Properties predicted by machine learning for possibly hypothetical materials (not simulated directly)

ML-r2SCAN+rVV10 run on TaIr2Sb2 (Pnma, #62) finished: estimated VBM–CBM gap = 0.0 eV
ML-DFT-r2SCAN run on YAlSe3 (R3m, #160) finished: estimated VBM–CBM gap = 1.4 eV
ML-r2SCAN+rVV10 run on Sr7PbS8 (Fm-3m, #225) finished: estimated VBM–CBM gap = 2.9 eV
ML-DFT-r2SCAN run on VRuRhZn (F-43m, #216) finished: estimated VBM–CBM gap = 0.0 eV